1. Ti(0001) on top of Li3PO4(110): ML-r2SCAN+rVV10 with HSE06 band edges electron barrier 3.23 eV
2. Li2MgBr4 (Cmmm), Sc on Mg's site: ML-HSE06 (remark: further charges may be stable) transition level above valence band (+1/0) 4.06 eV
3. Sr6Hf2Ga9FeSn3Ir13 (I4/mmm): ML-r²SCAN shear modulus 55 GPa
4. Ba in an hcp Co matrix (T = 750 K): ML-r²SCAN free energy of segregation to grain boundaries -2.04 eV
5. Y2UBi2Se(11-20) (P63/mmc): ML-r²SCAN work function 3.60 eV
6. Cs6NaH2I5 (Fdd2): ML-r2SCAN+rVV10 formation energy -1.32 eV/atom
7. ThZrTl2Br8Cl6 (P63/mmc): ML-r2SCAN+rVV10 estimated band gap 1.63 eV
8. Ba2Mg3GaGe4 (P-4m2): ML-r²SCAN estimated band gap 0.00 eV
9. P212121 BaGeO3(001)/Fm-3m Co2FeSi(111) interface: ML-r2SCAN+rVV10 (remark: this method failed a lab check) work of separation 1.56 J/m²
10. CsLa2CuTeS3 (Cmcm): ML-r²SCAN bulk modulus 39.7 GPa
11. β-AlIn0.25Ga0.75O3–β-Al1.5In0.5O3 heterointerface on a (001) β-Ga2O3 substrate: an ML model of a dielectric-dependent hybrid+SOC (remark: this method failed a lab check) electron barrier from the first layer into the second 0.27 eV
12. AlAs3O9 (Cc): ML-r²SCAN hole mass 5.2 m_e
13. BeCdSi2As4 (I-4): ML-r²SCAN electron effective mass 0.38 m_e
14. Na2Tl(310) (C2221): an ML model of the study of adsorption in HSE06+D4 (starting from r2SCAN+rVV10's structures) adsorption energy of O by HSE06+D4 -0.58 eV
15. Ti2Rh5Al (Pbam): ML-r²SCAN formation energy -0.92 eV/atom
16. TiMo3N4 (Amm2), neutral N vacancy, N-rich: ML-r²SCAN formation energy 1.54 eV
17. Fm-3m TaN(100)/Pm-3m HoRh(100) interface: ML-r2SCAN+rVV10 (remark: this method failed a lab check) work of separation 3.30 J/m²
18. Sb3P (Cmcm): ML-HSE06 estimated band gap 0.00 eV
19. LiYU2BeNi11 (Fm-3m): ML-PBEsol+SOC resistivity at 300 K 51 μΩ cm
20. amorphous B44Ta34Nb22 oxide: ML-r²SCAN (remark: a learned potential made the glass) static dielectric constant 12.3
21. Fm-3m CsF(100)/Fm-3m LiBr(100) interface: ML-r2SCAN+rVV10 (remark: this method failed a lab check) work of separation 0.31 J/m²
22. YPdSb(112) (P4/nmm): ML-r²SCAN adsorption energy of S by r2SCAN -2.04 eV
23. Pmn21 Cu2MgSiSe4(110)/R-3c Al2O3(0001) heterostructure: ML-r2SCAN+rVV10 with HSE06 band edges valence offset (film less substrate) 2.71 eV
24. Ti3As (P42/n), (510) surface: ML-r2SCAN+rVV10 work function 3.78 eV
25. RbU(PO4)2 (P-3m1): ML-r2SCAN+U shear modulus 24.4 GPa
26. Cu2MgSnSe2S2 (Pmn21): ML-r²SCAN electron effective mass 0.134 m_e
27. CdSrF6 (R-3): ML-r2SCAN+U (remark: without LO-TO splitting) highest zone-center phonon 508 cm-1
28. CoCrTeO6 (Pbam): ML-r²SCAN hole mass 5.9 m_e
29. SrSb2B2O7 (R32): ML-r²SCAN shear modulus 37.5 GPa
30. La3Cu/amorphous Al2O3, with 7 interfacial O atoms per nm²: ML-r²SCAN (remark: a learned potential made the glass; this method failed a lab check) effective work function 3.21 eV
31. NaLiSe (Pnma): ML-r2SCAN, quasi-harmonic to first order mean linear thermal expansion at 300 K by r2SCAN 26.8 10⁻⁶/K
32. Co3Zr2Ga4Ag(102) (P4/mmm): ML-r²SCAN adsorption energy of H by r2SCAN -0.84 eV